Estimates for ideal, clean interfaces

surrogate r2SCAN+rVV10 predicts that P6/mmm YCo5(10-10) on Pm-3m LaMg(100) has a work of separation of 3.44 J/m².

surrogate r2SCAN+rVV10 predicts that the tetragonal CuAu(110)/cubic AlAs(111)A interface (remark: this method failed a lab check: work of separation) has a work of separation of 1.64 J/m².